Estimates for ideal, clean interfaces

CsCl-type TbMg(111) on antifluorite Rh2P(111) / surrogate r²SCAN+rVV10 / interface separation energy: 3.18 J m-2
monoclinic MoO2(100) on rhombohedral RbTbS2(10-14) / surrogate r²SCAN+rVV10 (remark: this method failed a lab check: work of separation) / interface separation energy: 0.92 J m-2
cubic RhSi(100) on TiAl3-type NbGa3(101) / surrogate r²SCAN+rVV10 / interface separation energy: 2.82 J m-2
orthorhombic InGaN2(100) [wurtzite (11-20)] on cubic IrP3(100) / surrogate r²SCAN+rVV10 / interface separation energy: 2.03 J m-2
P6/mmm YGa2(0001) on P63mc CuI(11-20) / surrogate r²SCAN+rVV10 (remark: this method failed a lab check: work of separation) / interface separation energy: 1.56 J m-2
orthorhombic SrH2(011) on orthorhombic FeSe2(010) / surrogate r²SCAN+rVV10 / interface separation energy: 0.91 J m-2
RuAl(110) on a Mg-ended MgB2(0001) substrate / surrogate r²SCAN+rVV10 (remark: this method has passed no lab check, and failed one on pairs that react) / work of interfacial separation per unit area: 3.16 J m-2
4H SiC(10-10) on P-3m1 SrZn2P2(10-11) / surrogate r²SCAN+rVV10 / interface separation energy: 1.29 J m-2
anti-ThCr2Si2-type Gd2BiO2(001) on cubic LaZn(100) / surrogate r²SCAN+rVV10 / interface separation energy: 2.9 J m-2
P42/nmc Nb4O5(201) on I4/mmm In(101) / surrogate r²SCAN+rVV10 / interface separation energy: 1.29 J m-2
orthorhombic Fe3C(010) on orthorhombic AlGaN2(010) [wurtzite (10-10)] / surrogate r²SCAN+rVV10 (remark: this method failed a lab check: work of separation) / interface separation energy: 2.81 J m-2
orthorhombic Pt2Ge3(100) on tetragonal GeO2(110) / surrogate r²SCAN+rVV10 (remark: this method failed a lab check: work of separation) / interface separation energy: 1.27 J m-2
P4/nmm CuMnAs(001) on Cmcm TaB(111) / surrogate r²SCAN+rVV10 / interface separation energy: 3.76 J m-2
rhombohedral BaGeF6(01-12) on rhombohedral LiCoO2(0001) / surrogate r²SCAN+rVV10 / interface separation energy: 0.55 J m-2
cubic PbTiO3(110) on layered hexagonal MgMoN2(10-12) / surrogate r²SCAN+rVV10 / interface separation energy: 1.6 J m-2
Cu(001) on a LaB6(111) substrate / surrogate r²SCAN+rVV10 (remark: this method has passed no lab check, and failed one on pairs that react) / work of interfacial separation per unit area: 2.15 J m-2